These calculated values have been blurred a little, so none is exact

{"compound": "silicon", "system": "O interstitial immediately neighbouring an interstitial O atom", "method": "approximate HSE06", "pair binding energy at total charge 0 [eV]": 0.81}
{"compound": "α-quartz SiO2", "system": "N_O substitutional defect directly beside C occupying one Si site", "method": "approximate HSE06", "neutral binding energy [eV]": 1.4}
{"compound": "polar orthorhombic HfO2", "system": "first-neighbour pair formed by interstitial H and the Hf vacancy", "method": "approximate HSE06", "remark": "v_Hf can rearrange into a lower defect", "binding energy (positive if they attract) (v_Hf(-2) + H_i(+1) → v_Hf–H_i(-1)) [eV]": 1.79}
{"compound": "4H-SiC", "system": "B_Si-F_C complex", "method": "approximate HSE06", "association energy for B_Si(-1) + F_C(+1) → B_Si–F_C(0) [eV]": 1.69}